tetragonal LiCuAlF6 in P42nm, no. 102 by ML-r2SCAN+U => mean electron effective mass 20.9 m_e
Cs2NaCu3F12 in R-3m by ML-r2SCAN => mean electron effective mass 6.5 m_e